- CoKH3 (space group #194): ML-r2SCAN largest atomic moment 0.9 μB